# Approximate values from a learned model for materials that may not exist (not first-principles results)

Formula	Symmetry	Functional	Remark	Result
interface of Al0.1875Ga0.8125As0.625P0.375 with InGaP (In fraction 0.5) (substrate: GaAs(001))	-	ML-HSE06 with spin–orbit coupling	this method failed a lab check	hole barrier from the first layer into the second 0.3 eV
Ba4Ga3Sn	Pmm2	ML-DFT-r2SCAN	-	estimated band gap 0.0 eV
Ba3Fe2O6	I4/mmm	ML-DFT-r2SCAN	-	mean lattice thermal conductivity with one isotope of each element at 300 K by the Boltzmann equation in r2SCAN 5 W/(m K)
Al3Mg on amorphous ZrO2	-	ML-DFT-r2SCAN	a learned potential made the glass	unrelaxed work of separation 2.0 J/m²